# Learned estimates of DFT results for known or invented materials (not simulated directly)

We ran ML-r2SCAN+rVV10 with HSE06 band edges on Fm-3m LiCl(100) on F-43m ZnS(111)A, fit 2 and found that its barrier height for holes going from the film to the substrate is -2.33 eV.
We ran ML-r2SCAN+rVV10 with HSE06 band edges on Na₄OI₂(001) deposited on cubic GeTe(110) and found that its barrier height for holes going from the film to the substrate is -1.13 eV.
We ran ML-r2SCAN+rVV10 with HSE06 band edges on InGaSb₂(100) [zincblende (110)] deposited on ZrSe₃(001) and found that its barrier height for holes going from the film to the substrate is 0.83 eV.
We ran ML-r2SCAN+rVV10 with HSE06 band edges on BiPO₄(101̄0) deposited on RbCl(100), fit 4 and found that its barrier height for holes going from the film to the substrate is -0.66 eV.
We ran ML-r2SCAN+rVV10 with HSE06 band edges on R-3m Tl2O(0001) on F-43m InAs(110) and found that its barrier height for holes going from the film to the substrate is -0.24 eV.
We ran ML-r2SCAN+rVV10 with HSE06 band edges on I-42m Cu2ZnGeSe4(101) on F-43m InP(110) and found that its barrier height for holes going from the film to the substrate is 0.35 eV.
We ran ML-r2SCAN+rVV10 with HSE06 band edges on Ama2 Sr2SnS4(100) on I-42d CdGeAs2(101) and found that its barrier height for holes going from the film to the substrate is -1.74 eV.
We ran ML-r2SCAN+rVV10 with HSE06 band edges on PtAs₂(110) deposited on BaAl₂O₄(0001) and found that its barrier height for holes going from the film to the substrate is 2.72 eV.
When Ca₂V₂O₇(001) deposited on KZnF₃(100) is calculated with ML-r2SCAN+rVV10 with HSE06 band edges, the barrier height for holes going from the film to the substrate is 0.76 eV.
When ZrS₃(001) deposited on GeSe(001) is calculated with ML-r2SCAN+rVV10 with HSE06 band edges, the barrier height for holes going from the film to the substrate is -1.58 eV.
When Pnma GdScO3(001) on Cmcm Ta3N5(110) is calculated with ML-r2SCAN+rVV10 with HSE06 band edges (remark: 4f levels left out), the barrier height for holes going from the film to the substrate is -1.51 eV.
When cubic PbTiO₃(100) deposited on MnO(100) is calculated with ML-r2SCAN+rVV10 with HSE06 band edges, the barrier height for holes going from the film to the substrate is -0.85 eV.
When AgLaOS(001) deposited on Ca₂AsI(101̄4) is calculated with ML-r2SCAN+rVV10 with HSE06 band edges, the barrier height for holes going from the film to the substrate is -0.55 eV.
When Xe(100) deposited on NbBO₄(110) is calculated with ML-r2SCAN+rVV10 with HSE06 band edges, the barrier height for holes going from the film to the substrate is 1.34 eV.
We ran ML-r2SCAN+rVV10 with HSE06 band edges on Pbcm CaNb2O4(100) on P-3m1 La2O3(01-11) and found that its barrier height for holes going from the film to the substrate is 3.34 eV.
When TeO₂(101) deposited on Sr₃SiO₅(101) is calculated with ML-r2SCAN+rVV10 with HSE06 band edges, the barrier height for holes going from the film to the substrate is -0.42 eV.
We ran ML-r2SCAN+rVV10 with HSE06 band edges on Fm-3m Mg2Si(111) on F-43m ZnS(110) and found that its barrier height for holes going from the film to the substrate is 1.80 eV.
When trigonal SiO₂(101̄0) deposited on MgMoO₄(110) is calculated with ML-r2SCAN+rVV10 with HSE06 band edges, the barrier height for holes going from the film to the substrate is -0.50 eV.
When Fm-3m Rb2O(110) on Fm-3m CaSe(100) is calculated with ML-r2SCAN+rVV10 with HSE06 band edges, the barrier height for holes going from the film to the substrate is -0.36 eV.
We ran ML-r2SCAN+rVV10 with HSE06 band edges on ZnIn₂Se₄(100) deposited on KMgF₃(110) and found that its barrier height for holes going from the film to the substrate is 4.07 eV.
When CaCd₂P₂(0001) deposited on CuInSe₂(101) is calculated with ML-r2SCAN+rVV10 with HSE06 band edges, the barrier height for holes going from the film to the substrate is 0.45 eV.
When Bi₂MoO₆(120) deposited on Al₄CO₄(110) is calculated with ML-r2SCAN+rVV10 with HSE06 band edges, the barrier height for holes going from the film to the substrate is -0.70 eV.
When ScAlN₂(110) [wurtzite (10-10)] deposited on KI(100) is calculated with ML-r2SCAN+rVV10 with HSE06 band edges, the barrier height for holes going from the film to the substrate is 1.15 eV.
When Sr₃P₄(110) deposited on AlN(101̄0) is calculated with ML-r2SCAN+rVV10 with HSE06 band edges, the barrier height for holes going from the film to the substrate is 2.20 eV.
When Y₃Al₅O₁₂(110) deposited on FeS(112̄0) [R3m] is calculated with ML-r2SCAN+rVV10 with HSE06 band edges, the barrier height for holes going from the film to the substrate is -2.72 eV.
When CdCl₂(0001) deposited on Al₂TiO₅(010) is calculated with ML-r2SCAN+rVV10 with HSE06 band edges, the barrier height for holes going from the film to the substrate is 0.31 eV.
When Bi₂S₃(100) deposited on SrMoO₄(001) is calculated with ML-r2SCAN+rVV10 with HSE06 band edges, the barrier height for holes going from the film to the substrate is 2.17 eV.
We ran ML-r2SCAN+rVV10 with HSE06 band edges on I41/a CaMoO4(001) on P42/mnm SnO2(110), fit 3 and found that its barrier height for holes going from the film to the substrate is -0.34 eV.
When R-3m GeSb2Te4(0001) on Fm-3m PbS(110) is calculated with ML-r2SCAN+rVV10 with HSE06 band edges, the barrier height for holes going from the film to the substrate is -0.06 eV.
When Pnma GeSe(001) on Pbam PbZrO3(001) is calculated with ML-r2SCAN+rVV10 with HSE06 band edges, the barrier height for holes going from the film to the substrate is 1.86 eV.
When AlSb(110) deposited on BaF₂(111) is calculated with ML-r2SCAN+rVV10 with HSE06 band edges, the barrier height for holes going from the film to the substrate is 5.83 eV.
We ran ML-r2SCAN+rVV10 with HSE06 band edges on ZnP₂(001) deposited on CaS(100) and found that its barrier height for holes going from the film to the substrate is 1.07 eV.